Neural-network predictions for possibly hypothetical materials (not first-principles results):

amorphous La2O3 on GaN by ML-r2SCAN with hybrid band edges (remark: a learned potential made the glass; this method failed a lab check) -> electron tunneling barrier 1.66 eV
Ni2PtW3 (No. 123) by ML-r²SCAN -> incompressibility 298 GPa
RuNiYP2 (No. 119), paired P-on-Ru and Ru-on-P antisites, charge: 0 by ML-r²SCAN -> E_f (close antisite pair) 2.57 eV
a-SnO2–In2O3–GeO2 (77.4 mol% SnO2, 7.5 mol% In2O3, 15.1 mol% GeO2) by ML-r2SCAN+rVV10 (remark: a learned potential made the glass) -> mass per unit volume 6.35 g/cm³
V3Sb on 4H-SiC(0001) by ML-r2SCAN with HSE06 band edges (remark: this method failed a lab check) -> electron barrier height 0.94 eV
Mn2SF2 (P-3m1) by ML-HSE -> predicted VBM–CBM gap 3.51 eV
TaMn2Te3 in bilayer form by ML-r2SCAN+rVV10 (remark: this method failed a lab check) -> separation energy per unit area 0.333 J m⁻²
YFeGa2 (Cmcm), (010) surface by an ML model of the study of adsorption in HSE06 (starting from r2SCAN's structures) -> HSE06 adsorption energy of OH -1.60 eV